| compound | space group | case | functional | remark | result |
|---|---|---|---|---|---|
| Cd2TeS | P-4m2, no. 115 | - | ML-r²SCAN+rVV10 | - | αV/3 at 300 K 4.0 10⁻⁶/K |
| PrPbSi | Cmcm | - | ML-r²SCAN+rVV10 | - | compression modulus 63 GPa |
| C8H13NO7 | P-1, no. 2 | O_N center, in the growth that favours it most | ML-r²SCAN with HSE06 band edges | further charges may be stable | defect formation energy E^f for a mid-gap Fermi level 1.17 eV |
| GaFe4Cr | Imma, no. 74 | (100) surface plane | an ML model of the study of adsorption in HSE06 (starting from r²SCAN's structures) | - | HSE06 adsorption energy of H -0.93 eV |
| TaSc2Zr4SbO16 | P-1, no. 2 | V_O (q = 0) center, O-rich | ML-r²SCAN | - | energy of formation 3.57 eV |
| CoTa4B2SN2 | Immm, no. 71 | - | ML-r²SCAN | - | estimated energy gap 0.00 eV |
| MoRb2O4 | Fd-3m, no. 227 | - | ML-DD-r²SCANH with spin-orbit coupling | - | estimated energy gap 8.25 eV |
| amorphous W19.2Ca8.1Bi2.7O69.9 | - | - | ML-r²SCAN with HSE06's shift | a learned potential made the glass; this method failed a lab check | estimated Tauc bandgap Eg 4.30 eV |
| Cd2VNbSc2O10 | Pmm2, no. 25 | - | ML-r²SCAN | - | ΔEf -2.72 eV atom⁻¹ |
| NbCo12Sn2HSe22 | C2 | - | ML-HSE06 | - | estimated energy gap 0.23 eV |
| monolayer SnSe2 on PtTe | - | - | ML-r²SCAN+rVV10 | - | ideal work of separation (unrelaxed) 0.31 J m-2 |
| amorphous silicon-nitrogen-oxygen-hydrogen (47 at.% Si, 15 at.% N, 10 at.% O and 28 at.% H, 2.102 g/cm3) | - | - | ML-r²SCAN | a learned potential made the glass | ε(0) 8.0 |
| Ga(010) on HfO2(111) (baddeleyite structure) | - | - | ML-r²SCAN+rVV10 | this method failed a lab check | work of separation (WoS) 0.78 J m-2 |
| Ir6Mo4Cr6CaBa | Immm, no. 71 | - | ML-r²SCAN | - | bare plasma frequency ωpl 2.38 eV |
| diamond-type C(111)–Ce(111) interface | - | - | ML-r²SCAN+rVV10 with HSE06 band edges | - | Schottky barrier Φn 3.86 eV |
| MoS2F2 | Cmcm | (001) surface | ML-r²SCAN+rVV10 | - | ionization potential (IP) 6.56 eV |